Estimates for ideal, clean interfaces

At the surrogate r²SCAN+rVV10 level, P-6m2 WN(10-10) on Pm-3n V3Sn(111) shows a work of separation of 3.35 J/m². According to surrogate r²SCAN+rVV10, Fd-3m PrPt$_2$(110) covered by R32 Ni$_3$S$_2$(10-11) has a work of separation of 2.14 J/m². According to surrogate r²SCAN+rVV10, F-43m BN(110) covered by C2/m CoGe(001) (remark: this method failed a lab check: work of separation) has a work of separation of 1.73 J/m². At the surrogate r²SCAN+rVV10 level, Fm-3m TmN(100) covered by Pm-3m SrTiO$_3$(100) shows a work of separation of 1.35 J/m². At the surrogate r²SCAN+rVV10 level, Pnma Ca$_2$SiO$_4$(010) covered by Pca2$_1$ HfO$_2$(210) shows a work of separation of 2.51 J/m². According to surrogate r²SCAN+rVV10, a Hf(0001)/CoSi(110) stack (remark: this method has passed no lab check, and failed one on pairs that react) has a work of separation of 3.91 J/m². According to surrogate r²SCAN+rVV10, R-3m Y$_2$C(10-14) covered by I4/mcm TiSb$_2$(110) has a work of separation of 1.96 J/m². According to surrogate r²SCAN+rVV10, Fm-3m Pt(111) covered by P6/mmm MgB$_2$(10-11) has a work of separation of 3.9 J/m². According to surrogate r²SCAN+rVV10, P-3m1 La$_2$O$_3$(0001) covered by Fddd Ag$_2$SeO$_4$(001) has a work of separation of 0.91 J/m². At the surrogate r²SCAN+rVV10 level, P6/mmm YbSi2(10-11) on Pm-3m YMg(100) shows a work of separation of 2.41 J/m². According to surrogate r²SCAN+rVV10, Fm-3m TaC(100) covered by Im-3m Nb(110) has a work of separation of 3.81 J/m². At the surrogate r²SCAN+rVV10 level, P6$_3$/mcm Ti$_5$Si$_3$(10-11) covered by I4/mcm Ir$_3$Si(101) shows a work of separation of 5.11 J/m².